Estimated by a model fitted to DFT

| Formula | Method | Remark | Work of separation W_sep [J m⁻²] |
|---|---|---|---|
| V(100) (Im-3m)/UO2F2(0001) (R-3m) | surrogate r2SCAN+rVV10 | this method failed a lab check: work of separation | 1.9 |
| B6O(10-11) (R-3m)/TlSbTe2(0001) (R-3m) | surrogate r2SCAN+rVV10 | - | 1 |
| AlTi4N3(0001) (P6_3/mmc)/Ba2TiO4(001) (P2_1/c) | surrogate r2SCAN+rVV10 | this method failed a lab check: work of separation | 1.27 |
| HfMo2(110) (Fd-3m)/Ir2P(110) (Fm-3m) | surrogate r2SCAN+rVV10 | - | 5.32 |
| P63/mmc Ti2AlC(0001) on Fm-3m LaH2(111) | surrogate r2SCAN+rVV10 | - | 2.24 |
| I41md TaAs(101) on Imma Zn2SnO4(100) [spinel (110)] | surrogate r2SCAN+rVV10 | this method failed a lab check: work of separation | 2.55 |
| TaIrTe4(001) (Pmn2_1)/ThN(111) (Fm-3m) | surrogate r2SCAN+rVV10 | - | 1.9 |
| TaB2(10-12) (P6/mmm)/Ni3P(100) (I-4) | surrogate r2SCAN+rVV10 | - | 4.26 |
| Ni(111)/B-terminated aluminium diboride-type MgB2(0001) | surrogate r2SCAN+rVV10 | this method has passed no lab check, and failed one on pairs that react | 5.08 |
| HfGeO4(001) (I4_1/a)/AlAsO4(10-12) (P3_121) | surrogate r2SCAN+rVV10 | - | 1.67 |
| Im-3m Ta(110) on I-42m V3S(110) | surrogate r2SCAN+rVV10 | - | 4.06 |
| Hf3Ge2(110) (P4/mbm)/ZrS(001) (P4/nmm) | surrogate r2SCAN+rVV10 | - | 1.74 |
| V(110)/Si-terminated X1 oxyorthosilicate-type La2SiO5(010) | surrogate r2SCAN+rVV10 | this method failed a lab check: a work of adhesion's change between two substrates | 1.62 |
| ScSi(001) (Cmcm)/Ti5Si3(10-10) (P6_3/mcm) | surrogate r2SCAN+rVV10 | - | 2.97 |
| BiVO4(010) (C2/c)/CaTe(100) (Fm-3m) | surrogate r2SCAN+rVV10 | - | 0.64 |
| Immm K2PtS2(011) on R-3m Bi2Se3(0001) | surrogate r2SCAN+rVV10 | - | 0.34 |
| Pd3Sn(100) (Pm-3m)/W(110) (Im-3m) | surrogate r2SCAN+rVV10 | - | 4.76 |
| Cu(111) (Fm-3m)/Tb2O2Te(103) (I4/mmm) | surrogate r2SCAN+rVV10 | this method failed a lab check: work of separation | 1.4 |
| NbAs(001) (I4_1md)/Th3N4(0001) (R-3m) | surrogate r2SCAN+rVV10 | this method failed a lab check: work of separation | 3.22 |
| Ni3N(10-11) (P6_322)/Sc2O2S(0001) (P6_3/mmc) | surrogate r2SCAN+rVV10 | this method failed a lab check: work of separation | 1.65 |
| LaAlO3(100) (Pm-3m)/LiBr(100) (Fm-3m) | surrogate r2SCAN+rVV10 | - | 0.9 |
| Co2FeAl(100) (Fm-3m)/CaHBr(001) (P4/nmm) | surrogate r2SCAN+rVV10 | this method failed a lab check: work of separation | 0.49 |
| YGa2(0001) (P6/mmm)/Ta2C(0001) (P-3m1) | surrogate r2SCAN+rVV10 | - | 3.82 |
| FeCo(110) (Pm-3m)/La2TiO5(001) (Pnma) | surrogate r2SCAN+rVV10 | this method failed a lab check: work of separation | 1.48 |
| NbP(101) (I4_1md)/WB(001) (I4_1/amd) | surrogate r2SCAN+rVV10 | - | 3.49 |
| I-4 Ti3Ge(101) on R-3m B13C2(01-12) | surrogate r2SCAN+rVV10 | - | 4.6 |
| P6/mmm ZrB2(0001) on Fd-3m Si(100) | surrogate r2SCAN+rVV10 | this method failed a lab check: work of separation | 3.91 |
| W(111) (Im-3m)/ScSi(010) (Cmcm) | surrogate r2SCAN+rVV10 | - | 3.59 |
| P63/mmc BaAgP(10-10) on Pnnm PtO2(110) | surrogate r2SCAN+rVV10 | - | 2.25 |
| Au(111) on TiSi(110) (FeB structure) | surrogate r2SCAN+rVV10 | this method has passed no lab check, and failed one on pairs that react | 2.5 |
| LaVO4(001) (P2_1/c)/TbN(100) (Fm-3m) | surrogate r2SCAN+rVV10 | - | 1.28 |
| R-3c Ga2O3(01-12) on I41/amd ScPO4(110) | surrogate r2SCAN+rVV10 | - | 0.99 |